At the ML-r2SCAN meta-GGA level, the (010) surface of Mn2Ga2Ge (space group Pm) shows an E_vac − EF of 4.43 eV.
At the ML-r²SCAN+rVV10 level, a-Y29.6Lu6.9Mg2.4La1.6O59.5 (remark: a learned potential made the glass) shows an E_form of -3.73 eV/atom.
According to an ML model of a learned potential, a-Mg19.72Si17.71Al2.01Ti0.8O59.76 has a density (d) of 2.65 g/cm^3.
At the ML-r²SCAN+rVV10 level, Zr6BeCl12 (space group R-3) shows a mh* of 4.1 m0.
At the ML-r2SCAN meta-GGA level, Ti8InP7Os8(11-1) (space group P1) shows a surface formation energy of 1.99 J/m2.
According to ML-r²SCAN+rVV10 with HSE06 band edges, the hexagonal BN(0001)/FeP2(010) interface has a valence band offset of BN with respect to FeP2 of -0.61 eV.
According to ML-HSE06 hybrid DFT, Ta16GaSc15S64 (space group C2) has a predicted energy band gap of 1.81 eV.
According to ML-r²SCAN+rVV10 with HSE06 band edges, a silver vacancy (V(Ag)) in BeCuAgSiTe4 (space group P1) (in the growth that favours it most) (remark: further charges may be stable) has a midgap formation energy of -0.18 eV.